# Machine-learning estimates

According to ML-HSE06 with spin–orbit coupling, Zn₀.₀₆₂₅Cd₀.₉₃₇₅S₀.₀₆₂₅Se₀.₉₃₇₅/Ga₀.₁₈₇₅In₀.₈₁₂₅As, pseudomorphic on GaAs(110) (remark: this method failed a lab check) has a CBO (In₀.₈₁₂₅Ga₀.₁₈₇₅As − Zn₀.₀₆₂₅Cd₀.₉₃₇₅S₀.₀₆₂₅Se₀.₉₃₇₅) of 0.03 eV.
At the ML-HSE06 with spin–orbit coupling level, Ga₀.₂₅In₀.₇₅As/AlAs, pseudomorphic on GaAs(001) (remark: this method failed a lab check) shows a CBO (AlAs − In₀.₇₅Ga₀.₂₅As) of 0.68 eV.
According to ML-HSE06 with spin–orbit coupling, In0.375Ga0.625As0.8125Sb0.1875/In0.8125Ga0.1875As0.9375P0.0625 on InP(001) (remark: this method failed a lab check) has a CBO (In₀.₈₁₂₅Ga₀.₁₈₇₅As₀.₉₃₇₅P₀.₀₆₂₅ − In₀.₃₇₅Ga₀.₆₂₅As₀.₈₁₂₅Sb₀.₁₈₇₅) of -0.18 eV.
At the ML-HSE06 with spin–orbit coupling level, CdTe/ZnTe, pseudomorphic on In₀.₅Al₀.₅Sb(110) (remark: this method failed a lab check) shows a CBO (ZnTe − CdTe) of 0.28 eV.
According to ML-HSE06 with spin–orbit coupling, Al₀.₁₈₇₅Ga₀.₈₁₂₅As₀.₅P₀.₅/GaSb₀.₀₆₂₅As₀.₉₃₇₅, pseudomorphic on Ge(110) (remark: this method failed a lab check) has a CBO (GaAs₀.₉₃₇₅Sb₀.₀₆₂₅ − Al₀.₁₈₇₅Ga₀.₈₁₂₅As₀.₅P₀.₅) of -0.29 eV.
At the ML-HSE06 with spin–orbit coupling level, Ge/AlP₀.₃₇₅As₀.₆₂₅, pseudomorphic on Zn₀.₇₅Cd₀.₂₅Se(001) (remark: this method failed a lab check) shows a CBO (AlAs₀.₆₂₅P₀.₃₇₅ − Ge) of -0.03 eV.
At the ML-HSE06 with spin–orbit coupling level, Ga₀.₅₆₂₅Al₀.₄₃₇₅Sb/Al₀.₃₁₂₅In₀.₆₈₇₅As, pseudomorphic on InAs(001) (remark: this method failed a lab check) shows a CBO (In₀.₆₈₇₅Al₀.₃₁₂₅As − Al₀.₄₃₇₅Ga₀.₅₆₂₅Sb) of -0.89 eV.
According to ML-HSE06 with spin–orbit coupling, Al₀.₅₆₂₅In₀.₄₃₇₅As/GaSb₀.₂₅As₀.₇₅, pseudomorphic on Ge(110) (remark: this method failed a lab check) has a CBO (GaAs₀.₇₅Sb₀.₂₅ − In₀.₄₃₇₅Al₀.₅₆₂₅As) of 0.01 eV.
At the ML-HSE06 with spin–orbit coupling level, Al₀.₃₇₅In₀.₆₂₅Sb/Al₀.₂₅In₀.₇₅Sb, pseudomorphic on In₀.₃₇₅Ga₀.₆₂₅Sb(001) (remark: this method failed a lab check) shows a CBO (In₀.₇₅Al₀.₂₅Sb − In₀.₆₂₅Al₀.₃₇₅Sb) of -0.14 eV.
At the ML-HSE06 with spin–orbit coupling level, In₀.₁₈₇₅Al₀.₁₈₇₅Ga₀.₆₂₅N/ZnO, pseudomorphic on Al₀.₁₈₇₅Ga₀.₈₁₂₅N(101̄0) (remark: this method failed a lab check) shows a CBO (ZnO − In₀.₁₈₇₅Al₀.₁₈₇₅Ga₀.₆₂₅N) of -0.09 eV.
According to ML-HSE06 with spin–orbit coupling, Ga₀.₂₅Al₀.₇₅P/In₀.₂₅Al₀.₅Ga₀.₂₅As₀.₀₆₂₅P₀.₉₃₇₅, pseudomorphic on Al₀.₅Ga₀.₅P(001) (remark: this method failed a lab check) has a CBO (In₀.₂₅Al₀.₅Ga₀.₂₅As₀.₀₆₂₅P₀.₉₃₇₅ − Al₀.₇₅Ga₀.₂₅P) of 0.08 eV.
At the ML-HSE06 with spin–orbit coupling level, In₀.₁₂₅Al₀.₆₈₇₅Ga₀.₁₈₇₅N/Ga₀.₃₇₅Al₀.₆₂₅N, pseudomorphic on GaN(101̄0) (remark: this method failed a lab check) shows a CBO (Al₀.₆₂₅Ga₀.₃₇₅N − In₀.₁₂₅Al₀.₆₈₇₅Ga₀.₁₈₇₅N) of 0.31 eV.
At the ML-HSE06 with spin–orbit coupling level, Ga₀.₇₅Al₀.₂₅Sb/Ga₀.₄₃₇₅Al₀.₅₆₂₅Sb, pseudomorphic on GaSb(001) (remark: this method failed a lab check) shows a CBO (Al₀.₅₆₂₅Ga₀.₄₃₇₅Sb − Al₀.₂₅Ga₀.₇₅Sb) of 0.22 eV.
According to ML-HSE06 with spin–orbit coupling, Ga₀.₁₈₇₅Al₀.₈₁₂₅As/AlP, pseudomorphic on AlAs₀.₄₃₇₅P₀.₅₆₂₅(001) (remark: this method failed a lab check) has a CBO (AlP − Al₀.₈₁₂₅Ga₀.₁₈₇₅As) of -0.39 eV.
According to ML-HSE06 with spin–orbit coupling, Zn₀.₆₂₅Hg₀.₃₇₅S/CdSe₀.₈₇₅S₀.₁₂₅, pseudomorphic on Ge(110) (remark: this method failed a lab check) has a CBO (CdS₀.₁₂₅Se₀.₈₇₅ − Hg₀.₃₇₅Zn₀.₆₂₅S) of 0.05 eV.
According to ML-HSE06 with spin–orbit coupling, Ga₀.₆₈₇₅In₀.₃₁₂₅As/AlSb, pseudomorphic on InP(001) (remark: this method failed a lab check) has a CBO (AlSb − In₀.₃₁₂₅Ga₀.₆₈₇₅As) of 0.82 eV.
At the ML-HSE06 with spin–orbit coupling level, Zn₀.₈₇₅Mg₀.₁₂₅S₀.₂₅Te₀.₇₅/AlSb₀.₆₂₅As₀.₃₇₅, pseudomorphic on In₀.₂₃₅Ga₀.₇₆₅As(001) (remark: this method failed a lab check) shows a CBO (AlAs₀.₃₇₅Sb₀.₆₂₅ − Zn₀.₈₇₅Mg₀.₁₂₅S₀.₂₅Te₀.₇₅) of -0.20 eV.
According to ML-HSE06 with spin–orbit coupling, MgTe₀.₁₂₅S₀.₈₇₅/Mg₀.₈₇₅Cd₀.₁₂₅Se, pseudomorphic on InP(110) (remark: this method failed a lab check) has a CBO (Cd₀.₁₂₅Mg₀.₈₇₅Se − MgS₀.₈₇₅Te₀.₁₂₅) of -0.16 eV.
At the ML-HSE06 with spin–orbit coupling level, In₀.₁₂₅Al₀.₈₇₅As₀.₄₃₇₅P₀.₅₆₂₅/Ge₀.₁₅₆₂₅Si₀.₈₄₃₇₅, pseudomorphic on Si(110) (remark: this method failed a lab check) shows a CBO (Si₀.₈₄₃₇₅Ge₀.₁₅₆₂₅ − In₀.₁₂₅Al₀.₈₇₅As₀.₄₃₇₅P₀.₅₆₂₅) of 0.08 eV.
At the ML-HSE06 with spin–orbit coupling level, Ga₀.₈₁₂₅Al₀.₁₈₇₅Sb/In₀.₀₆₂₅Ga₀.₉₃₇₅As₀.₃₁₂₅Sb₀.₆₈₇₅, pseudomorphic on In₀.₁₂₅Al₀.₈₇₅Sb(001) (remark: this method failed a lab check) shows a CBO (In₀.₀₆₂₅Ga₀.₉₃₇₅As₀.₃₁₂₅Sb₀.₆₈₇₅ − Al₀.₁₈₇₅Ga₀.₈₁₂₅Sb) of -0.47 eV.
According to ML-HSE06 with spin–orbit coupling, In₀.₃₁₂₅Ga₀.₆₈₇₅As₀.₇₅Sb₀.₂₅/Al₀.₂₅In₀.₇₅P, pseudomorphic on Cd₀.₀₆₂₅Mg₀.₉₃₇₅Se(110) (remark: this method failed a lab check) has a CBO (In₀.₇₅Al₀.₂₅P − In₀.₃₁₂₅Ga₀.₆₈₇₅As₀.₇₅Sb₀.₂₅) of 0.39 eV.
At the ML-HSE06 with spin–orbit coupling level, In0.9375Ga0.0625As/In0.75Al0.25As on AlAs0.25Sb0.75(001) (remark: this method failed a lab check) shows a CBO (In₀.₇₅Al₀.₂₅As − In₀.₉₃₇₅Ga₀.₀₆₂₅As) of 0.34 eV.
At the ML-HSE06 with spin–orbit coupling level, GaSb₀.₉₃₇₅As₀.₀₆₂₅/Ga₀.₅In₀.₅P, pseudomorphic on GaAs(001) (remark: this method failed a lab check) shows a CBO (In₀.₅Ga₀.₅P − GaAs₀.₀₆₂₅Sb₀.₉₃₇₅) of 0.02 eV.
At the ML-HSE06 with spin–orbit coupling level, InAs0.875Sb0.125/GaAs0.3125Sb0.6875 on In0.4375Ga0.5625As(110) (remark: this method failed a lab check) shows a CBO (GaAs₀.₃₁₂₅Sb₀.₆₈₇₅ − InAs₀.₈₇₅Sb₀.₁₂₅) of 0.68 eV.
At the ML-HSE06 with spin–orbit coupling level, InAs/In0.1875Al0.8125As0.8125Sb0.1875 on GaSb(110) (remark: this method failed a lab check) shows a CBO (In₀.₁₈₇₅Al₀.₈₁₂₅As₀.₈₁₂₅Sb₀.₁₈₇₅ − InAs) of 0.85 eV.
At the ML-HSE06 with spin–orbit coupling level, Al0.6875Ga0.3125Sb/In0.25Al0.5Ga0.25Sb on GaSb(110) (remark: this method failed a lab check) shows a CBO (In₀.₂₅Al₀.₅Ga₀.₂₅Sb − Al₀.₆₈₇₅Ga₀.₃₁₂₅Sb) of -0.09 eV.
At the ML-HSE06 with spin–orbit coupling level, Al0.8125Ga0.1875As0.25Sb0.75/GaSb on GaSb(001) (remark: this method failed a lab check) shows a CBO (GaSb − Al₀.₈₁₂₅Ga₀.₁₈₇₅As₀.₂₅Sb₀.₇₅) of -0.30 eV.
At the ML-HSE06 with spin–orbit coupling level, GaAs/Al₀.₆₈₇₅Ga₀.₃₁₂₅As₀.₆₈₇₅Sb₀.₃₁₂₅, pseudomorphic on InAs₀.₂₅P₀.₇₅(001) (remark: this method failed a lab check) shows a CBO (Al₀.₆₈₇₅Ga₀.₃₁₂₅As₀.₆₈₇₅Sb₀.₃₁₂₅ − GaAs) of 0.70 eV.
At the ML-HSE06 with spin–orbit coupling level, CdTe₀.₆₂₅S₀.₃₇₅/Hg₀.₃₁₂₅Cd₀.₆₂₅Mg₀.₀₆₂₅Te, pseudomorphic on CdTe(001) (remark: this method failed a lab check) shows a CBO (Hg₀.₃₁₂₅Cd₀.₆₂₅Mg₀.₀₆₂₅Te − CdS₀.₃₇₅Te₀.₆₂₅) of -0.04 eV.
At the ML-HSE06 with spin–orbit coupling level, In₀.₅Al₀.₁₈₇₅Ga₀.₃₁₂₅As/In₀.₂₅Al₀.₂₅Ga₀.₅P₀.₅₆₂₅Sb₀.₄₃₇₅, pseudomorphic on In₀.₁₈₇₅Al₀.₈₁₂₅Sb(001) (remark: this method failed a lab check) shows a CBO (In₀.₂₅Al₀.₂₅Ga₀.₅P₀.₅₆₂₅Sb₀.₄₃₇₅ − In₀.₅Al₀.₁₈₇₅Ga₀.₃₁₂₅As) of 0.55 eV.
According to ML-HSE06 with spin–orbit coupling, Cd₀.₃₁₂₅Zn₀.₆₈₇₅Se/Zn₀.₇₅Cd₀.₁₈₇₅Mg₀.₀₆₂₅S₀.₃₇₅Se₀.₆₂₅, pseudomorphic on GaAs(110) (remark: this method failed a lab check) has a CBO (Zn₀.₇₅Cd₀.₁₈₇₅Mg₀.₀₆₂₅S₀.₃₇₅Se₀.₆₂₅ − Zn₀.₆₈₇₅Cd₀.₃₁₂₅Se) of 0.12 eV.
According to ML-HSE06 with spin–orbit coupling, AlAs/Cd0.5Mg0.5S0.4375Se0.5625 on InAs0.8125Sb0.1875(110) (remark: this method failed a lab check) has a CBO (Cd₀.₅Mg₀.₅S₀.₄₃₇₅Se₀.₅₆₂₅ − AlAs) of -0.25 eV.